These calculated values have been blurred a little, so none is exact

approximate HSE06 gives Ti on Hf's site next to Y on Zr's site in Hf0.5Zr0.5O2 in hafnia's polar orthorhombic form, with Hf and Zr in alternate (001) planes a thermodynamic charge transition level (-1/-2) from the valence band of 4.12 eV.

approximate HSE06 gives one Ca atom in place of a host Y atom in the first coordination shell of Hf substituting for Y in bixbyite Y2O3 (remark: at or just beyond a band edge in HSE06) an energy of the -1/-2 transition above the valence band top of 6.36 eV.

approximate HSE06 gives a complex of a B atom occupying an Al site and a missing Al atom in wurtzite AlN (space group P63mc) (remark: B_Al–v_Al(+3) can rearrange into a lower defect; the host may rearrange around B_Al–v_Al(+3); B_Al–v_Al can rearrange into a lower defect) a position of the +3/+1 level above the VBM of 0.1 eV.

approximate HSE06 gives the C-on-O substitution adjacent to substitutional Cl on the O site in α-Al2O3 (remark: the host may rearrange around C_O–Cl_O(+3)) a +3/+1 ionization level above the VBM of 2.7 eV.

approximate HSE06 predicts that a nearest-neighbor pair of a vacant O site and a Ga_Zr substitution in monoclinic ZrO2 has a position of the +1/-1 level above the VBM of 3.68 eV.

approximate HSE06 predicts that Cd on the In sublattice and C at a site normally held by P on neighbouring sites in zinc-blende InP (remark: C_P–Cd_In(+2) can rearrange into a lower defect; the host may rearrange around C_P–Cd_In(+2); C_P–Cd_In can rearrange into a lower defect) has a +2/-1 level relative to the VBM of 0.21 eV.

approximate HSE06 gives the S_O-W_Hf complex in monoclinic HfO2 (space group P21/c) (remark: some electrons of S_O–W_Hf(-3) may be the host's own; some electrons of S_O–W_Hf(-4) may be the host's own; a level of S_O–W_Hf may be missing) a thermodynamic -3/-4 level above the valence band of 5.32 eV.

approximate HSE06 predicts that a nearest-neighbor pair of a Na interstitial and Al substituting for Si in alpha-quartz SiO2 (space group P3221) (remark: the host may rearrange around Al_Si–Na_i(-2); some electrons of Al_Si–Na_i(-2) may be the host's own) has a transition level above valence band (0/-2) of 7.34 eV.

approximate HSE06 gives a complex of a Ge_Ga substitution and a N vacancy in wurtzite GaN a ε(+2/+1) − E_V of 2.42 eV.

approximate HSE06 gives Zr occupying one In site as a nearest neighbour of an extra O atom between lattice sites in bixbyite In2O3 a transition level above valence band (+2/+1) of 0.12 eV.

approximate HSE06 predicts that a vacancy on the Ca site in fluorite CaF2 (remark: the host may rearrange around v_Ca(0)) has a position of the 0/-1 level above the VBM of 1.2 eV.

approximate HSE06 predicts that the Pt_Si-Si_i pair in diamond cubic Si (remark: Pt_Si–Si_i(+1) has rearranged away from the named sites; Pt_Si–Si_i(0) has rearranged away from the named sites) has a ε(+1/0) referenced to the valence band edge of 0.26 eV.

approximate HSE06 predicts that a complex of a vacancy left by a missing B atom and the H_i defect at nearest-neighbour separation in BN (space group F-43m) has a E(-1/-2) − E_VBM of 2.45 eV.

approximate HSE06 gives the Al_Ga-O_i complex in crystalline InGaZnO4, with Ga and Zn ordered in rows a transition level above valence band (0/-2) of 3.16 eV.

approximate HSE06 gives O substituting for C beside Mg substituting for Si in 4H-SiC a transition level for 0/-1 relative to the VBM of 2.46 eV.

approximate HSE06 gives the Si_Ga-O_i complex in β-Ga2O3 a ε(+1/-1) referenced to the valence band edge of 2.71 eV.